Estimated by a model fitted to DFT

compound  symmetry  system  functional  remark  result
4H-SiC  -  Li interstitial as a nearest neighbour of the C interstitial  estimated HSE06  -  fixed-charge binding energy for C_i(-2) + Li_i(+1) → C_i–Li_i(-1) 2.7 eV
zinc-blende AlAs  -  La_Al-Mg_Al pair  ML-estimated HSE06  -  neutral complex dissociation energy 0.1 eV
bixbyite Y2O3  -  first-neighbour pair formed by an extra O atom between lattice sites and the Mg-on-Y substitution  ML-HSE06  -  charge-conserving binding energy for Mg_Y(-1) + O_i(-2) → Mg_Y–O_i(-3) -0.43 eV
θ-Al2O3  -  mobile interstitial W carrying total charge 0  ML-estimated r2SCAN  -  migration barrier 0.91 eV
monoclinic HfO2  -  1NN complex of a single Mg atom replacing Hf with the Be interstitial  ML-predicted HSE06  -  pair binding energy (Mg_Hf(-2) + Be_i(0) → Mg_Hf–Be_i(-2)) 0.53 eV
fluorite CaF2  -  As in interstitial configuration with charge +1  ML-estimated r2SCAN  -  long-range migration barrier 1.13 eV
anatase TiO2  I41/amd  nearest-neighbor pair of a Zr_Ti substitution and germanium replacing a titanium atom  ML-HSE06  -  equilibrium binding energy at mid-gap -0.01 eV
alpha-quartz SiO2  P3221  Fe atom at an interstitial site beside substitutional Sc on the Si sublattice  ML-estimated HSE06  shallow levels aren't counted  position of the +1/0 level above the VBM 2.94 eV
rutile GeO2  P42/mnm  molybdenum atom occupying a germanium site next to niobium replacing a germanium atom  ML-estimated HSE06  shallow levels aren't counted  +2/+1 level, VBM-referenced 2.47 eV
wurtzite AlN  -  Ca on Al's site next to interstitial N  surrogate HSE06  -  binding energy of the complex formed via Ca_Al(-1) + N_i(0) → Ca_Al–N_i(-1) 0.52 eV
zincite (ZnO)  -  interstitial zinc next to an extra, interstitial zinc atom  ML-estimated HSE06  -  binding energy associated with Zn_i(+2) + Zn_i(+2) → Zn_i–Zn_i(+4) -1.61 eV
zinc-blende SiGe  -  vacancy left by a missing Ge atom as a nearest neighbour of K at an interstitial site, an ordered alloy  ML-predicted HSE06  -  binding energy with pair and constituents neutral 1.72 eV
monoclinic Ga2O3  -  extra, interstitial O atom beside K substituting for Ga  ML-HSE06  shallow levels aren't counted  transition level for +1/0 relative to the VBM 1.15 eV
hexagonal BN  -  O on N's site next to Y on B's site  estimated HSE06  -  binding energy (positive if they attract) (Fermi level at mid-gap) 1.97 eV
Si3N4  P63/m  In(i) carrying total charge +3, β-phase  ML-HSE06  -  migration enthalpy 0.16 eV
Si  -  vacancy-mediated F_Si (V_Si partner) in charge state +1, diamond-cubic  estimated HSE06  -  long-range migration barrier 2.67 eV
bixbyite In2O3  Ia-3  Fe at a site normally held by In with a single Se atom replacing O as its nearest neighbour  ML-HSE06  shallow levels aren't counted  transition level for +1/0 relative to the VBM 1.52 eV
diamond-cubic Ge  Fd-3m  Ag_Ge-Te_Ge pair  estimated HSE06  shallow levels aren't counted  ε(+1/0) referenced to the valence band edge 0.12 eV
wurtzite GaN  -  single N vacancy with Y substituting for Ga as its nearest neighbour  ML-predicted HSE06  -  pair binding energy at total charge +2 0.56 eV
zinc-blende GaAs  -  Cr_i-K_i complex  estimated HSE06  -  binding energy (positive if they attract) (Cr_i(+1) + K_i(+1) → Cr_i–K_i(+2)) -0.12 eV
monoclinic ZrO2  -  Ga_Zr-P_O pair  ML-HSE06  -  binding energy evaluated at mid-gap 2.25 eV
wurtzite BeO  -  interstitial N beside a Co_i interstitial  ML-HSE06  shallow levels aren't counted  transition level above valence band (+4/+3) 0.22 eV
cubic BAs  F-43m  N substituting for As in the first coordination shell of the B vacancy  ML-predicted HSE06  shallow levels aren't counted  distance of the 0/-1 level below the conduction band 1.4 eV